compound & symmetry & functional & result \\
\hline
C$_{24}$H$_{16}$S$_4$Li$_2$BaN$_8$ & P$\bar{1}$ & ML-r2SCAN+rVV10 & gap slope with pressure -31 meV/GPa \\
LiPt$_2$S$_4$ & Fd$\bar{3}$m & ML-r²SCAN & resistivity times mean free path 26 ×10⁻¹⁶ Ω m² \\